Calculated results with some random noise added

| Formula | Symmetry | Case | Method | Remark | Result |
|---|---|---|---|---|---|
| polar orthorhombic HfO2 | - | C on O's site next to Y on Hf's site | approximate HSE06 | - | association energy for C_O(0) + Y_Hf(-1) → C_O–Y_Hf(-1) 0.51 eV |
| diamond cubic Si | Fd-3m | Al substituting for Si immediately neighbouring the Cr_i defect | approximate HSE06 | - | defect-pair binding energy for Al_Si(-1) + Cr_i(+1) + h⁺ → Al_Si–Cr_i(+1) 0.77 eV |
| 3C-SiC | - | nearest-neighbor pair of P on the Si site and a B atom occupying a C site | approximate HSE06 | - | binding energy (Fermi level at the valence band's top) 1.03 eV |
| zinc-blende GaAs | F-43m | empty Ga lattice site directly beside the Se_As substitutional defect | approximate HSE06 | v_Ga can rearrange into a lower defect | binding energy (positive if they attract) (Se_As(+1) + v_Ga(-3) → Se_As–v_Ga(-2)) 1.71 eV |
| monoclinic ZrO2 | - | Al at a Zr site next to Hf at a Zr site | approximate HSE06 | - | binding energy (positive if they attract) (Al_Zr(0) + Hf_Zr(0) → Al_Zr–Hf_Zr(0)) 0.56 eV |
| crystalline InGaZnO4, with Ga and Zn ordered in rows | - | Ga on Zn's site next to Li on Zn's site | approximate HSE06 | - | binding energy associated with Ga_Zn(+1) + Li_Zn(-1) → Ga_Zn–Li_Zn(0) 0.14 eV |
| β-Ga2O3 | - | Ge substituting for Ga in the first coordination shell of Cl on the O sublattice | approximate HSE06 | - | energy released by the reaction Cl_O(+1) + Ge_Ga(+1) → Cl_O–Ge_Ga(+2) -0.27 eV |
| beta-Si3N4 | P63/m | one H atom in an interstitial position immediately neighbouring a vacancy left by a missing N atom | approximate HSE06 | the host may rearrange around v_N–H_i(0) | binding energy (attraction positive) for v_N(-1) + H_i(+1) → v_N–H_i(0) 2.83 eV |